# Values estimated by a neural network for known or invented materials (not simulated directly)

cubic Al2 B1 Cs1 H10 [#216] by ML-DFT (r2SCAN) -> modulus of elasticity in tension 18.4 GPa